Task: estimate the ML-r2SCAN result for Mg5ZnSiPd7 (No. 26).
Answer: mean interband ε2 from 800 to 2500 nm 32.5

Q: What does ML-r2SCAN give for Na3La3NbAg7O22 (No. 15)?
A: The distance to the next conduction band is 0.03 eV.